ML-r2SCAN+rVV10 on a learned potential's paths predicts that Al diffusing interstitially in TaFeRuAl (space group F-43m, #216) (path: the easiest) has a migration energy ΔEm of 1.0 eV. ML-r²SCAN gives amorphous Si–Al–O–N (33.1 at.% Si, 3.7 at.% Al, 46.1 at.% O and 17.1 at.% N) (remark: a learned potential made the glass) a ΔEf of -2.3 eV/atom. ML-RPBE predicts that the Cs15Si3Bi6Te6As7 (212) surface (space group Pnma, #62) has an adsorption energy of atomic hydrogen at the GGA-RPBE level of 0.2 eV. ML-r²SCAN predicts that TiV5B8 (space group P-4m2, #115) has a shear modulus of 249 GPa. ML-r2SCAN+rVV10 with HSE06 band edges gives K(110) on B2O3(01−11) (trigonal boria structure) an electron Schottky barrier of 1.4 eV. ML-r2SCAN+U and HSE06 predicts that Cr2Si4O11 (space group C2/m) has an electronic part of the relative permittivity (εel) of 2.9. ML-r2SCAN+rVV10 gives the (10-3) surface of Cu2MnHfS4 (space group P21/m) (from the bulk band edges) an ionization potential (IP) of 5.3 eV. ML-r²SCAN predicts that amorphous Si–Mg–O–N (21.7 at.% Si, 18.5 at.% Mg, 55.6 at.% O and 4.2 at.% N) (remark: a learned potential made the glass) has an estimated band gap including tail states of 3.7 eV. ML-r²SCAN predicts that VRuCoPt (space group Pmmm, #47) has a K0 of 236 GPa. ML-r2SCAN+U and HSE06 gives ZnAlO(PO4) (space group Cc) an electronic part of the relative permittivity (εel) of 2.6. ML-r2SCAN+rVV10 predicts that Nb2WSe6 (space group R-3m, #166) has a ΔEf of -0.8 eV/atom. ML-r2SCAN+rVV10 predicts that amorphous Ga–Si–O (35.3 at.% Ga, 3.9 at.% Si and 60.8 at.% O) (remark: a learned potential made the glass) has an energy of formation of -2.1 eV/atom.